# Values estimated by a neural network for known or invented materials

Mg18CuHf36P17 (P-3m1) by ML-PBEsol → modulus of elasticity in shear 51 GPa